Compound  Method  Remark  Electron barrier from the first layer into the second [eV]
Al0.75Ga0.25As0.25Sb0.75/In0.5625Al0.4375As0.75Sb0.25 on In0.625Al0.375As(001)  ML-HSE06 with spin–orbit coupling  this method failed a lab check  -0.57
GaN/Mg0.25Cd0.25Zn0.5O, strained to GaN (0001)  ML-HSE06 with spin–orbit coupling  this method failed a lab check  -0.63
CdS0.75Te0.25/AlAs0.25Sb0.75 on InP(001)  ML-HSE06 with spin–orbit coupling  this method failed a lab check  0.96
AlN/In0.25Al0.0625Ga0.6875N, strained to Al0.1875Ga0.8125N (0001)  ML-HSE06 with spin–orbit coupling  this method failed a lab check  -1.58